Predictions of a model fitted to DFT (not simulated directly)

crystalline MoTi–amorphous Al2O3 interface, with 4.5 interfacial O atoms per nm² by ML-DFT-r2SCAN (remark: a learned potential made the glass) → work per unit area to separate the interface without relaxation 2.55 J/m²
crystalline ZrAlN2–amorphous HfO2 interface by ML-DFT-r2SCAN (remark: a learned potential made the glass) → work per unit area to separate the interface without relaxation 2.99 J/m²
crystalline CdWC2 on amorphous Al2O3 by ML-DFT-r2SCAN (remark: a learned potential made the glass) → work per unit area to separate the interface without relaxation 1.13 J/m²
largely disordered Ta3Pt–amorphous HfO2 interface, with 2 interfacial O atoms per nm² by ML-DFT-r2SCAN (remark: a learned potential made the glass) → work per unit area to separate the interface without relaxation 3.69 J/m²